Estimated by a model fitted to DFT

We ran estimated HSE06 on the 1NN complex of the C-on-Hf substitution with substitutional Ba on the Hf site in monoclinic HfO2 (remark: shallow levels aren't counted) and found that its charge transition level (-2/-4) below the conduction band minimum is 0.95 eV.
We ran ML-HSE06 on the 1NN complex of the Al-on-Si substitution with a single N atom replacing O in alpha-quartz SiO2 (P3221) and found that its binding energy (positive if they attract) (Al_Si(+1) + N_O(+1) + h⁺ → Al_Si–N_O(+3)) is 3.19 eV.
We ran surrogate HSE06 on N substituting for Si in the first coordination shell of a single Sc atom replacing Si in 4H-SiC and found that its complex binding energy with E_F at the conduction band's bottom is 0.29 eV.
When a nearest-neighbor pair of a N atom at an interstitial site and substitutional Cd on the Ga sublattice in hexagonal GaN is calculated with ML-predicted HSE06, the E_B (neutral) is 2.36 eV.
When Pt on interstitial sites in the +1 charge state in C (Fd-3m) (diamond-cubic) is calculated with ML-predicted r2SCAN, the migration enthalpy is 3.68 eV.
When Ga on O's site next to interstitial Be in hexagonal La2O3 is calculated with surrogate HSE06 (remark: shallow levels aren't counted), the thermodynamic -1/-2 level above the valence band is 4.5 eV.
We ran surrogate r2SCAN on the interstitial Cr atom carrying total charge +2 in Al2O3 (C2/m) (θ-phase) and found that its long-range migration barrier is 0.93 eV.
When an extra, interstitial O atom beside a W atom occupying a Ga site in CuAu-type InGaAs2 (an ordered alloy) is calculated with ML-HSE06, the neutral binding energy is 0.21 eV.